# Estimates from a network trained on simulations for known or invented materials (not simulated directly)

Crystal	Symmetry	System	Functional	Remark	Result
Co3 Ga2 Hf2 In1 Mo2	P4/mmm, #123	-	ML-DFT (r2SCAN)	-	predicted VBM–CBM gap 0.00 eV
Fm-3m GeTe (110)/P2/c YTaO4 (010) heterostructure	-	-	ML-r2SCAN+rVV10 with HSE06 band edges	-	valence band offset E_v(GeTe) − E_v(YTaO4) 4.16 eV
germanium monoxide(111)	C2/m, #12	from the bulk band edges	ML-hybrid DFT (HSE06)	-	IP 4.84 eV
Ge5S37Sb19Se25Si14 glass	-	-	ML-hybrid DFT (HSE06)	a learned potential made the glass	predicted band gap excluding tail states 2.56 eV
V2AlC on ZnTe(110)	-	-	ML-r2SCAN with HSE06 band edges	this method failed a lab check	Φ_Bn 0.93 eV
CuPt2Se4	P2/m	Se vacancy	ML-hybrid DFT (HSE06)	further charges may be stable	(0/−1) defect level above the top of the valence band 0.50 eV
La2MnInSn	P4/mmm	-	ML-DFT (r2SCAN)	-	free-carrier plasma frequency 2.85 eV
amorphous Ho58Si37Mg5 oxide	-	-	ML-DFT (r2SCAN)	a learned potential made the glass	energy of formation -3.21 eV per atom
C15H6CuN7S	Pmn21, #31	-	ML-r2SCAN+rVV10	-	effective hole mass 3.01 m0
Ba2 Ca7 Zn1	P-4m2, #115	-	ML-r2SCAN+rVV10	-	predicted VBM–CBM gap 0.00 eV
amorphous Si59Al41 oxynitride with 39% N	-	-	ML-r2SCAN with HSE06's shift	a learned potential made the glass; this method failed a lab check	predicted Tauc gap 5.31 eV
S3 Te2	P3221, #154	Te antisite on the S site	an ML model of the study of a defect (r2SCAN+rVV10, against HSE06's band edges)	further charges may be stable	E_form (mid-gap Fermi level, growth conditions favoring the defect) 0.07 eV
In2Sc2Si11C11O6	P3m1	-	ML-r2SCAN+rVV10	-	E_form -1.16 eV per atom
P6/mmm YB2 (10-11)/Pca21 Bi2MoO6 (100) interface	-	-	ML-r2SCAN+rVV10 with HSE06 band edges	this method failed a lab check	Φ_Bn 0.17 eV
amorphous Al37Hf32Zr23Mg8 oxide	-	-	ML-r2SCAN+rVV10	a learned potential made the glass	density 6.11 g/cc
Ce1 Li2 P2	P-3m1, #164	O at the P position	ML-hybrid DFT (HSE06)	further charges may be stable	(0/−1) defect level above the top of the valence band 1.50 eV
Ba1 K1 O2	C2/m, #12	T/K = 300	ML-DFT (r2SCAN)	-	lattice thermal conductivity without isotope scattering 2.07 W m⁻¹ K⁻¹
As20Ge7Se73 glass	-	-	an ML model of a learned potential	-	density 4.13 g/cc
Co3 Pt1	P4/mmm, #123	-	ML-DFT (r2SCAN)	-	free-carrier plasma frequency 6.75 eV
Fe3In	P2/m	(10-2) surface	ML-DFT (r2SCAN)	-	surface energy σ 1.48 J/m2
Hf1 O8 P2 Sr1	I-4m2, #119	-	ML-DFT (r2SCAN)	-	E_form -3.08 eV per atom
HfSiAlOxNy glass (Hf:Si:Al = 49:32:19, O:N = 81:19)	-	-	ML-r2SCAN+rVV10	a learned potential made the glass	density 6.38 g/cc
SiBOxNy glass (Si:B = 63:37, O:N = 60:40)	-	-	ML-r2SCAN with HSE06's shift	a learned potential made the glass; this method failed a lab check	predicted Tauc gap 5.26 eV
a-Ti–Nb–Si–O (16.6 at.% Ti, 12.5 at.% Nb, 2.2 at.% Si and 68.8 at.% O)	-	-	ML-DFT (r2SCAN)	a learned potential made the glass	low-frequency dielectric constant 24.7